Machine-learning estimates, not calculations

α-quartz GeO2 in P3_121, Fe–Ti defect pair (Fe_Ge–Ti_Ge) by estimated HSE06 => Eb (Fe_Ge^+ + Ti_Ge^0 -> (Fe_Ge-Ti_Ge)^+, isolated defects minus complex) 0.29 eV
monoclinic ZrO2, Ta–Mn defect pair (Ta_Zr–Mn_i) by estimated HSE06 (remark: shallow levels aren't counted) => (2+/+) CTL above the VBM 3.29 eV